These calculated values have been blurred a little, so none is exact

| compound | symmetry | system | method | remark | result |
|---|---|---|---|---|---|
| monoclinic HfO2 | P21/c | La on Hf's site next to Sn on Hf's site | approximate HSE06 | - | pairing energy (positive means attraction) for (La_Hf-Sn_Hf)^{0} formed from La_Hf^{0} + Sn_Hf^{0} 0.19 eV |
| beta-Ga2O3 | C2/m, monoclinic | In at the Ga position complexed with Hf at the Ga position | approximate HSE06 | - | pairing energy (positive means attraction) for Fermi level at the host's own trapped hole's level -0.08 eV |
| 4H-SiC | - | interstitial H atom complexed with B at the Si position | approximate HSE06 | - | pairing energy (positive means attraction) for (B_Si-H_i)^{-1} formed from B_Si^{-1} + H_i^{0} 1.31 eV |
| α-quartz SiO2 | P3221 | S on O's site next to interstitial K | approximate HSE06 | the host may rearrange around S_O–K_i(-1); the host may rearrange around K_i(-1) | pairing energy (positive means attraction) for (S_O-K_i)^{-1} formed from S_O^{0} + K_i^{-1} 0.46 eV |
| monoclinic ZrO2 | - | C at the O position complexed with Al at the Zr position | approximate HSE06 | the host may rearrange around C_O(+4) | pairing energy (positive means attraction) for (Al_Zr-C_O)^{+3} formed from Al_Zr^{-1} + C_O^{+4} 3.32 eV |
| ordered Hf0.5Zr0.5O2 | Pc, monoclinic | Sr at the Hf position complexed with La at the Hf position, ordered alloy | approximate HSE06 | the host may rearrange around La_Hf–Sr_Hf(+1); the host may rearrange around Sr_Hf(+1) | pairing energy (positive means attraction) for (La_Hf-Sr_Hf)^{+1} formed from La_Hf^{0} + Sr_Hf^{+1} 0.02 eV |
| θ-Al2O3 | C2/m, monoclinic | Si at the Al position complexed with Mg at the Al position | approximate HSE06 | - | pairing energy (positive means attraction) for (Mg_Al-Si_Al)^{-2} formed from Mg_Al^{-1} + Si_Al^{-1} -0.33 eV |
| diamond cubic Si | Fd-3m | P on Si's site next to interstitial C | approximate HSE06 | - | pairing energy (positive means attraction) for neutral defects 0.98 eV |
| bixbyite In2O3 | Ia-3 | Si on In's site next to Zr on In's site | approximate HSE06 | - | pairing energy (positive means attraction) for Fermi energy at mid-gap 0.01 eV |
| AlN | - | Zr at the Al position complexed with Sc at the Al position | approximate HSE06 | - | pairing energy (positive means attraction) for (Sc_Al-Zr_Al)^{+1} formed from Sc_Al^{0} + Zr_Al^{+1} -0.3 eV |
| ZnO | - | Ga at the Zn position complexed with Cu at the Zn position | approximate HSE06 | - | pairing energy (positive means attraction) for Fermi energy at the valence band edge -0.05 eV |
| rhombohedral LaAlO3 | - | Sr at the La position complexed with F at the O position | approximate HSE06 | - | pairing energy (positive means attraction) for (F_O-Sr_La)^{0} formed from F_O^{+1} + Sr_La^{-1} -0.03 eV |
| anatase TiO2 | I41/amd, tetragonal | N at the O position complexed with Mg at the Ti position | approximate HSE06 | - | pairing energy (positive means attraction) for (Mg_Ti-N_O)^{-3} formed from Mg_Ti^{-2} + N_O^{-1} -0.26 eV |
| InP | - | Si at the In position complexed with O at the P position | approximate HSE06 | - | pairing energy (positive means attraction) for neutral defects 1.13 eV |
| cubic Y2O3 | Ia-3 | Si on Y's site next to interstitial H | approximate HSE06 | - | pairing energy (positive means attraction) for Fermi level at the host's own trapped hole's level -0.34 eV |
| cubic diamond (C) | - | monovacancy complexed with a monovacancy | approximate HSE06 | - | pairing energy (positive means attraction) for Fermi energy at the valence band edge 3.33 eV |
| rutile GeO2 | - | O vacancy complexed with F at the O position | approximate HSE06 | - | pairing energy (positive means attraction) for neutral defects 0.26 eV |
| zircon-type ZrSiO4 | - | O vacancy complexed with La at the Zr position | approximate HSE06 | - | pairing energy (positive means attraction) for (La_Zr-V_O)^{-2} formed from La_Zr^{-1} + V_O^{-1} 0.36 eV |
| beta-Si3N4 | P63/m, hexagonal | Si-on-N antisite defect complexed with B at the Si position | approximate HSE06 | B_Si–Si_N(0) can rearrange into a lower defect; B_Si–Si_N can rearrange into a lower defect | pairing energy (positive means attraction) for Fermi energy at mid-gap 1.81 eV |